Estimates, from a fitted model

For each compound: ML-estimated band gap [eV]; ML-estimated hardness [GPa]
In0.1Ga0.91As0.09P0.9 2.15, 7.8
KLu2Cu3S5 2.26, 2.84
BrC2Gd3O11 4.97, 4.27
GdN66 5.73, 0.55
CaBiO2I 3.21, 2.09
Eu2CuSi2O7 2.55, 8.9
PtGa15I6 1.47, 1.87
Er2Mg(SeO4)2(WO3)2 3.87, 5.2